Calculated results with some random noise added

corundum aluminum oxide, S–vacancy pair moving on the O sublattice, +2 charge state by approximate r2SCAN meta-GGA → migration barrier (in all three dimensions) 2.36 eV
InGaAs2 [P-4m2], Au migration by the interstitial mechanism, ordered zinc-blende, charge +1 by approximate HSE06 hybrid DFT → migration barrier (within the (0 0 1) plane) 0.22 eV